# Output of a DFT surrogate for materials that may not exist

crystal, space group, theory, elastic shear modulus [GPa]
RaCaCrF7, P21/c, ML-DFT-r2SCAN, 25.5
Be₂SnTe₄, "Cmcm, no. 63", ML-r2SCAN+rVV10, 18.8
AuLaS₂, "Pbcm, no. 57", ML-DFT-r2SCAN, 23.4
NiPdSn₂, "Cmcm, no. 63", ML-DFT-r2SCAN, 45.3